tin-germanium-arsenic-selenium glass (6 at.% Sn, 24 at.% Ge, 14 at.% As and 56 at.% Se); ML-r²SCAN with HSE06's shift (remark: a learned potential made the glass; this method failed a lab check); predicted Tauc gap: 1.28 eV
amorphous Sb36As11Se53; ML-r²SCAN with HSE06's shift (remark: a learned potential made the glass; this method failed a lab check); predicted Tauc gap: 1.21 eV
amorphous Te86Ta14 oxide; ML-r²SCAN with HSE06's shift (remark: a learned potential made the glass; this method failed a lab check); predicted Tauc gap: 3.60 eV
amorphous Al77Ge12Mg11 oxide; ML-r²SCAN with HSE06's shift (remark: a learned potential made the glass; this method failed a lab check); predicted Tauc gap: 4.86 eV